Formula, Space group, Case, Functional, Remark, (+1/0) donor level above the valence band [eV]
Bi₂Se₃, #141, Bi-on-Se antisite defect, ML-r²SCAN with HSE06 band edges, further charges may be stable, 0.71